Estimates, from a fitted model

Columns: ML-estimated thermal conductivity κ [W/(m K)]; ML-estimated bulk modulus [GPa]; ML-estimated shear modulus [GPa]; ML-estimated temperature of fusion [K]; ML-estimated enthalpy of formation ΔH_f [eV/at.]
Mg$_{0.07}$Zn$_{0.93}$Se: 6.4, 63, 27, 1637, -0.9
Ba4GdCr3B4O16: 2.21, 110, 52, 1840, -3.0
Sr$_5$Ca$_2$Cd$_2$As$_6$: 1.39, 45.6, 29, 1569, -1.1
Mn$_{2.06}$Fe$_{0.94}$O$_4$: 5.1, 156, 50, 1696, -1.9
NaAl(CrO$_4$)$_2$: 3.69, 45.5, 30, 1049, -2.1
Sr(HO)$_2$: 8.1, 31.8, 20, 1016, -2.0
HfNiSb: 11.0, 131, 59, 1785, -0.67
Ga$_2$S$_5$: 2.31, 25.9, 19, 965, -0.63
AlSn2HO6: 8.0, 160, 90, 1665, -2.2
Y$_2$Pd$_{12}$P$_7$: 7.0, 152, 45, 1437, -0.79
Na$_{11}$Cu$_2$Sb$_5$: 1.25, 24.1, 13, 989, -0.42
ZrMg$_2$P$_{12}$: 3.60, 66, 44, 1257, -0.46
Eu$_3$Ba$_2$Si$_2$Cl$_5$O$_8$: 2.41, 65, 32, 1488, -3.2
Ta$_4$SiSe$_4$: 1.37, 67, 37, 1738, -0.75
Hf$_3$P$_4$: 5.2, 135, 74, 2277, -1.2
CuBiSF$_2$: 0.92, 65, 28, 966, -1.4